Estimates for ideal, clean interfaces

estimated r2SCAN+rVV10 predicts that BiInO3 (010) (Pna21) with a Nb5Se4 (100) (I4/m) overlayer (remark: this method failed a lab check: work of separation) has a separation work of 0.89 J m-2.
estimated r2SCAN+rVV10 gives SnO2 (101) (P42/mnm) with a LiCoO2 (10-14) (R-3m) overlayer a separation work of 1.51 J m-2.